Machine-learning estimates, not calculations

Within ML-estimated r²SCAN+rVV10, Re(0001) on a TaN(10−10) (tungsten carbide structure) substrate (remark: this method has passed no lab check, and failed one on pairs that react) is found to have a reversible work per unit area to separate the interface into two free surfaces of 3.15 J m-2.
Within ML-estimated r²SCAN+rVV10, Au(111) on an Al-ended AlB2(0001) (aluminium diboride structure) substrate (remark: this method has passed no lab check, and failed one on pairs that react) is found to have a reversible work per unit area to separate the interface into two free surfaces of 3.05 J m-2.
cubic CoSi2(111)/orthorhombic ScAlN2(110) [wurtzite (10-10)] was studied in ML-estimated r²SCAN+rVV10 (remark: this method failed a lab check: work of separation), where its work per unit area to separate the interface into two free surfaces equals 1.93 J m-2.
Within ML-estimated r²SCAN+rVV10, cubic HfN(100)/cubic Cu3NbS4(110) (remark: this method failed a lab check: work of separation) is found to have a work per unit area to separate the interface into two free surfaces of 1.21 J m-2.